Within ML-r²SCAN, Rh3IrMg3Ca [R-3] is found to have a shear modulus of 47.0 GPa.

α-plutonium sesquioxide was studied in ML-r²SCAN, where its shear modulus equals 46.5 GPa.

Within ML-r²SCAN, AlBiBa2Te5 [Pnma] is found to have a shear modulus of 12.7 GPa.

Ba4Sb2SiS11 [Cmc21] was studied in ML-r²SCAN+rVV10, where its shear modulus equals 17.5 GPa.